Values estimated by a neural network for possibly hypothetical materials:

We ran ML-r²SCAN+rVV10 with HSE06 band edges on a hexagonal holmium(10$\bar{1}$0)/cubic Ca$_3$SnO(110) stack (remark: this method failed a lab check; 4f levels left out) and found that its n-type SBH is 0.43 eV. When the (102) facet of Tc$_4$Ti$_3$Cu (Pmmm) is calculated with ML-r²SCAN, the surface energy σ is 2.68 J m-2. We ran an ML model of a dielectric-dependent hybrid with spin–orbit coupling on the LaIn$_{0.25}$Lu$_{0.75}$O$_3$/La$_{0.5}$Bi$_{0.5}$LuO$_3$ heterojunction (substrate: BiScO$_3$(001)) (remark: this method failed a lab check) and found that its ΔE$_v$ (LaIn$_{0.25}$Lu$_{0.75}$O$_3$ relative to La$_{0.5}$Bi$_{0.5}$LuO$_3$) is -0.52 eV. When Bi$_2$Eu$_2$KSr (P31m) is calculated with ML-r²SCAN+rVV10, the E$_{form}$ is -0.93 eV per atom. We ran ML-r²SCAN+rVV10 on Mg$_6$H$_{17}$Ag$_2$Te$_3$O$_5$S$_2$ (P2$_1$) and found that its effective hole mass is 3.7 m0. When a Hf vacancy in TiHf$_3$O$_8$ (Cm) is calculated with ML-r²SCAN with HSE06 band edges (remark: further charges may be stable), the (+/0) thermodynamic transition level above the valence band edge is 1.31 eV. When a S antisite on the B site in InSc$_2$BS$_4$ (I$\bar{4}$) is calculated with ML-r²SCAN with HSE06 band edges (remark: further charges may be stable), the (+/0) thermodynamic transition level above the valence band edge is 0.52 eV. When Sr3Mo2P6 (I4/mmm) is calculated with ML-HSE, the estimated band gap E$_g$ is 0.00 eV. When the point defect Sb_Te in Cs2ZnTe2 (Ibam, orthorhombic) (in the growth that favours it most) is calculated with ML-r²SCAN+rVV10 with HSE06 band edges (remark: further charges may be stable), the defect formation enthalpy with the Fermi energy at midgap is 0.67 eV. We ran ML-r²SCAN+rVV10 on SnAl$_2$Se$_4$ (Cccm) and found that its effective hole mass is 0.60 m0. When Co$_2$CaP$_2$ (I4/mmm) is calculated with ML-r²SCAN, the E$_{form}$ is -0.86 eV per atom. We ran ML-r²SCAN+U and HSE06 on BiFe$_3$O$_6$ (Pnma) and found that its high-frequency dielectric constant is 5.92. We ran ML-r²SCAN+rVV10 on Te$_{0.51}$Si$_{0.28}$Se$_{0.21}$ glass (remark: a learned potential made the glass) and found that its Young modulus is 14.4 GPa. We ran ML-r²SCAN+rVV10 with HSE06 band edges on Ba(110) on LiCl(110) (rock salt structure) and found that its n-type SBH is 1.85 eV. We ran ML-r²SCAN on a neutral Ni vacancy in Si14Ni9Ir2 (C2/m) (Ni-rich) and found that its E$_f$ is 1.63 eV. When the (100) facet of C$_8$H$_{16}$N$_4$O$_5$ (P2$_1$) is calculated with ML-r²SCAN, the valence band maximum below the vacuum level is 5.70 eV. We ran ML-r²SCAN on the crystalline MoAu/zirconia interface, with 4.5 interfacial O atoms per nm² (remark: a learned potential made the glass) and found that its unrelaxed work of separation is 2.58 J m-2. When Mn on Si's site in InSi8P (R3m) is calculated with an ML model of the study of a defect (r²SCAN, against HSE06's band edges) (remark: further charges may be stable), the ΔE$_f$ of the defect at midgap under optimal growth conditions for its formation is 2.06 eV. When PuBr3-type dysprosium chloride is calculated with ML-HSE, the high-frequency dielectric constant is 3.47. When I4/mmm Pa(110) on Pm-3m SrTiO3(100) is calculated with ML-r²SCAN+rVV10 with HSE06 band edges (remark: this method failed a lab check), the n-type SBH is 0.15 eV. When a neutral Hf vacancy in HfCa$_2$Se$_4$ (Pbam) (under hafnium-rich conditions) is calculated with ML-r²SCAN, the E$_f$ is 7.79 eV. We ran ML-r²SCAN+rVV10 with HSE06 band edges on a tetragonal magnesium bismuthate (110)/monoclinic zinc metavanadate (001) junction, lattice match 2 and found that its ΔE$_v$ (Bi$_2$MgO$_6$ relative to ZnV$_2$O$_6$) is -0.44 eV. We ran ML-r²SCAN with HSE06 band edges on Mo substituting for Sb in Ba$_3$SbTe$_2$F$_{19}$ (Pnnm) (remark: further charges may be stable) and found that its (0/−) thermodynamic transition level above the valence band edge is 4.72 eV. We ran ML-HSE on PtP4 (P-1) and found that its estimated band gap E$_g$ is 0.87 eV. We ran ML-r²SCAN on an amorphous SiO$_2$/HfO$_2$ stack with an oxide layer whose cations are 75% europium and 25% calcium (remark: a learned potential made the glass; this method failed a lab check; the HfO2 is largely crystalline) and found that its shift in threshold voltage is -0.537 V. When In$_2$Ba$_8$Si (C2/m) is calculated with ML-r²SCAN, the E$_{form}$ is -0.34 eV per atom. When Ba$_{0.49}$Zn$_{0.33}$H$_{0.18}$ glass (ρ = 2.725 g/cm³) is calculated with ML-r²SCAN+rVV10 (remark: a learned potential made the glass), the formation energy relative to the pure elements is -0.12 eV per atom. When Ba0.5Ca0.5SnO3/BaTiO3 on LaInO3(001) is calculated with an ML model of a dielectric-dependent hybrid with spin–orbit coupling (remark: this method failed a lab check), the ΔE$_c$ (BaTiO$_3$ relative to Ba$_{0.5}$Ca$_{0.5}$SnO$_3$) is 0.24 eV. When IrN$_3$ (P$\bar{6}$) is calculated with ML-HSE, the estimated band gap E$_g$ is 0.14 eV. When Re$_2$Hf$_3$Lu$_3$Ba$_6$H$_3$O$_{22}$ (P$\bar{1}$) is calculated with ML-r²SCAN, quasi-harmonic to first order, the r2SCAN-calculated average linear thermal expansivity at T = 300 K is 8.1 ppm/°C. When a Ni$_5$Ga$_3$ contact to AlGaAs$_2$(110) is calculated with ML-r²SCAN, the energy per unit interface area is 1.05 J m-2. When SnTiHf$_2$O$_8$ (P2) is calculated with ML-r²SCAN+rVV10, the estimated band gap E$_g$ is 3.51 eV.